ML-r2SCAN with HSE06 band edges predicts that the diamond (110)–Mo interface (remark: this method failed a lab check) has an electron barrier of 4.34 eV.